Compound	Theory	Remark	Valence offset (film less substrate) [eV]
rhombohedral KHoS2 (10-14)/orthorhombic Sr2Ta2O7 (010), fit 2	ML-r2SCAN+rVV10 with HSE06 band edges	4f levels left out	2.6
cubic GaAs (111)B/tetragonal CuGaS2 (101)	ML-r2SCAN+rVV10 with HSE06 band edges	-	0.7
Pnma ScAlO3(100) on P63/m Ca5P3O12F(11-20)	ML-r2SCAN+rVV10 with HSE06 band edges	-	0.6
α-CdP2 (100)/trigonal Pr2O2Se (0001)	ML-r2SCAN+rVV10 with HSE06 band edges	4f levels left out	0.5
cubic Na2Se (111)/orthorhombic MgGeN2 (100), fit 2	ML-r2SCAN+rVV10 with HSE06 band edges	-	0.2
orthorhombic YF3 (111)/cubic AlAs (110)	ML-r2SCAN+rVV10 with HSE06 band edges	-	-6.1
marcasite-type OsSb2 (010)/cubic C (110)	ML-r2SCAN+rVV10 with HSE06 band edges	-	0.4
cubic RbCaF3 (100)/monoclinic ScAl3N4 (010) [wurtzite (11-20)]	ML-r2SCAN+rVV10 with HSE06 band edges	-	-4.2
cubic Li2S (110)/orthorhombic ZrGeTe4 (010)	ML-r2SCAN+rVV10 with HSE06 band edges	-	-1.4
monoclinic In2Ge2O7 (010)/cubic ZnAl2O4 (110)	ML-r2SCAN+rVV10 with HSE06 band edges	-	-0.6
hexagonal LaSeF (0001)/hexagonal Sc2O2S (0001)	ML-r2SCAN+rVV10 with HSE06 band edges	-	0.7
rhombohedral CsICl2 (01-12)/ferroelectric orthorhombic ZrO2 (100)	ML-r2SCAN+rVV10 with HSE06 band edges	-	1.1
rhombohedral RbLaO2 (10-14)/cubic SrTiO3 (100)	ML-r2SCAN+rVV10 with HSE06 band edges	-	-0.4
hexagonal perovskite Ba5Nb4O15 (0001)/cubic Si (110), fit 4	ML-r2SCAN+rVV10 with HSE06 band edges	-	-1.2
tetragonal MgF2 (110)/orthorhombic Sb2S3 (100)	ML-r2SCAN+rVV10 with HSE06 band edges	-	-5.2
P21/m V2O5(001) on P42/mnm SnO2(110)	ML-r2SCAN+rVV10 with HSE06 band edges	-	-1.0